Estimates for ideal, clean interfaces

P63/mmc Zr(0001) on R-3m Bi2Te2Se(0001) / estimated r²SCAN+rVV10 (remark: this method failed a lab check: work of separation) / interface separation energy: 1.67 J/m²
W(110) on Nb2C(01−12) (anti-CdI2 structure) / estimated r²SCAN+rVV10 (remark: this method has passed no lab check, and failed one on pairs that react) / work of interfacial separation per unit area: 4.2 J/m²